Estimates, from a fitted model

For each compound: ML-estimated highest zone-center phonon frequency [cm⁻¹]; ML-estimated thermal conductivity [W/(m K)]
HfInS: 290 12.5
Dy<sub>4</sub>Ti<sub>4</sub>Mn<sub>2</sub>Tl<sub>2</sub>O<sub>21</sub>: 780 1.43
GdMoO<sub>4</sub> [I4<sub>1</sub>/amd]: 810 4.87
Cs2RuF6: 610 1.00
Na3Mn3Co2As5: 290 2.45
Li<sub>2</sub>PtC<sub>2</sub>: 1900 9.5
AlCLa3 [Pm-3m]: 320 4.73
Cu<sub>2</sub>ZnSi<sub>2</sub>O<sub>7</sub> [P-42<sub>1</sub>m]: 1000 4.13